Approximate values from a learned model for known or invented materials

Crystal & Space group & Theory & Electronic polarisability [Å³ per formula unit] \\
\hline
SrLa$_{2}$O$_{4}$ & Pnma & ML-hybrid DFT (HSE06) & 13.9 \\
EuDy$_{2}$S$_{4}$ & Pnma & ML-hybrid DFT (HSE06) & 24.2 \\
ScInNi$_{4}$O$_{8}$ & P2$_{1}$/m & ML-hybrid DFT (HSE06) & 21.9 \\
Si(SeO3)2 & P-3m1 & ML-hybrid DFT (HSE06) & 11.4 \\
phosphorus pentasulfide & P2$_{1}$2$_{1}$2$_{1}$ & ML-DFT (r2SCAN) & 24.5 \\
ZrLi$_{2}$O$_{6}$ & P$\bar{3}$m1 & ML-hybrid DFT (HSE06) & 9.1 \\
CsScGeTe$_{3}$ & P2$_{1}$/m & ML-r²SCAN and r²SCAN+rVV10 & 36.6 \\
Li3NbO4 & Pmn21 & ML-hybrid DFT (HSE06) & 8.6 \\
RaAs8Pb3O16 & P-62c & ML-hybrid DFT (HSE06) & 53.5 \\
MgP$_{6}$C$_{8}$F$_{36}$ & Amm2 & ML-hybrid DFT (HSE06) & 32.0 \\
Y$_{3}$HfV$_{2}$Ga$_{2}$O$_{12}$ & R$\bar{3}$ & ML-r²SCAN+U and HSE06 & 31.1 \\
Mg$_{3}$HfO$_{6}$ & R$\bar{3}$ & ML-r²SCAN and HSE06 & 12.9 \\
monoclinic PrCuS2 & #14 & ML-DFT (r2SCAN) & 13.7 \\
Y$_{7}$H$_{2}$O$_{7}$F$_{5}$ & P$\bar{1}$ & ML-hybrid DFT (HSE06) & 29.2 \\
GaRh(BO$_{3}$)$_{2}$ & R$\bar{3}$ & ML-hybrid DFT (HSE06) & 10.8 \\
NaDy(CO$_{3}$)$_{2}$ & C2/c & ML-hybrid DFT (HSE06) & 10.0 \\